- Zr2Nb2Ga6IrRh (space group Cm): ML-r2SCAN estimated energy gap 0.00 eV
- Li3Bi3Te2O12 (space group Ia-3d): ML-r2SCAN estimated energy gap 3.55 eV
- Cr2ZnPb (space group P4/mmm): ML-r2SCAN estimated energy gap 0.00 eV
- Ge20H20N2CoO10 (space group C2/c): ML-r2SCAN+rVV10 estimated energy gap 1.34 eV